Surrogate-model predictions

We ran estimated r2SCAN+rVV10 on W(111) [Im-3m] covered by WN(0001) [P-6m2] and found that its work of separation per unit area is 6.52 J/m^2.
We ran estimated r2SCAN+rVV10 on CoGe2(110) [Cmce] covered by WC(10-10) [P-6m2] and found that its work of separation per unit area is 3.66 J/m^2.
We ran estimated r2SCAN+rVV10 on NaScO2(10-14) [R-3m] covered by Sc3InN(110) [Pm-3m] (remark: this method failed a lab check: work of separation) and found that its work of separation per unit area is 1.09 J/m^2.
When HfSi2(010) [Cmcm] covered by AuSn(0001) [P63/mmc] is calculated with estimated r2SCAN+rVV10, the work of separation per unit area is 2.99 J/m^2.
We ran estimated r2SCAN+rVV10 on ZnGeP2(110) [I-42d] covered by CuS(0001) [P63/mmc] (remark: this method failed a lab check: work of separation) and found that its work of separation per unit area is 0.93 J/m^2.
When rhenium diboride-type ReB2(11−20) covered by V(110) is calculated with estimated r2SCAN+rVV10 (remark: this method has passed no lab check, and failed one on pairs that react), the interface separation energy is 6.09 J/m^2.
We ran estimated r2SCAN+rVV10 on Bi2MgO6(100) [P42/mnm] covered by HfSiS(001) [P4/nmm] (remark: this method failed a lab check: work of separation) and found that its work of separation per unit area is 1.44 J/m^2.
When ZrO2(110) [Fm-3m] covered by SrBiO3(010) [P21/c] is calculated with estimated r2SCAN+rVV10, the work of separation per unit area is 1.87 J/m^2.
We ran estimated r2SCAN+rVV10 on P4/mmm CuAu(110) on Pm-3m ScPt3(110) and found that its work of separation per unit area is 3.51 J/m^2.
We ran estimated r2SCAN+rVV10 on CuGaS2(110) [I-42d] covered by Sr2GeSe4(100) [Ama2] and found that its work of separation per unit area is 0.71 J/m^2.
When Cs2O(10-14) [R-3m] covered by InGaO3(0001) [P63/mmc] is calculated with estimated r2SCAN+rVV10, the work of separation per unit area is 0.85 J/m^2.
We ran estimated r2SCAN+rVV10 on Na2Te(111) [Fm-3m] covered by CuGaTe2(110) [I-42d] and found that its work of separation per unit area is 0.3 J/m^2.